Machine-learning estimates, not calculations

Q: What does estimated HSE06 give for a complex of interstitial Cu and a vacant Hf site at nearest-neighbour separation in m-HfO2 (remark: shallow levels aren't counted)?
A: The ε(-2/-3) referenced to the valence band edge is 3.59 eV.

Task: estimate the ML-estimated r2SCAN result for vanadium migration by the interstitial mechanism in SiC (F-43m) (3C, charge 0).
Answer: migration barrier 2.48 eV

Q: What does estimated r2SCAN give for diffusing P interstitials [+3] in θ-Al2O3?
A: The migration energy is 1.66 eV.